Neural-network predictions for materials that may not exist (not calculations)

Cs$_3$Sb$_4$Pd$_3$Rh$_3$O$_{11}$ (Pmma, No. 51)
functional: ML-DFT-r2SCAN
second-order elastic constant C$_{66}$: 27.4 GPa

Sr8NiZn2 (C2/m)
functional: ML-DFT-r2SCAN
second-order elastic constant C$_{66}$: 8.7 GPa

NaEr(SO$_4$)$_2$ (P2$_1$/m, No. 11)
functional: ML-DFT-r2SCAN
second-order elastic constant C$_{66}$: 20.9 GPa

C$_8$H$_8$ClCuO$_2$ (P4/mmm, No. 123)
functional: ML-r²SCAN+rVV10
second-order elastic constant C$_{66}$: 6.3 GPa

HfRuIn$_2$ (Cmcm, No. 63)
functional: ML-DFT-r2SCAN
second-order elastic constant C$_{66}$: 35.3 GPa

ZnVAlO$_4$ (C2/c, No. 15)
functional: ML-r²SCAN+U
second-order elastic constant C$_{66}$: 69.0 GPa

C$_4$H$_7$TlO$_6$ (Cc, No. 9)
functional: ML-r²SCAN+rVV10 and r²SCAN
second-order elastic constant C$_{66}$: 9.1 GPa

P$_3$Se$_2$Mo$_2$ (C2/m, No. 12)
functional: ML-DFT-r2SCAN
second-order elastic constant C$_{66}$: 68.4 GPa

LaAs$_2$S$_6$ (C2/m, No. 12)
functional: ML-DFT-r2SCAN
second-order elastic constant C$_{66}$: 11.1 GPa

LaNiAgZn$_5$ (Imm2, No. 44)
functional: ML-DFT-r2SCAN
second-order elastic constant C$_{66}$: 34.3 GPa

La2Mg4Pd9Au8 (I4/mmm)
functional: ML-DFT-r2SCAN
second-order elastic constant C$_{66}$: 41.8 GPa

Ti$_2$ZnIn$_3$Fe$_2$Co$_8$ (P4/mmm, No. 123)
functional: ML-DFT-r2SCAN
second-order elastic constant C$_{66}$: 68.3 GPa